Surrogate-model predictions for known or invented materials (not first-principles results):

With ML-HSE06 hybrid DFT, we obtain for KTb₂Ge₂O₉ (space group Pmmn) a high-frequency dielectric constant of 3.11.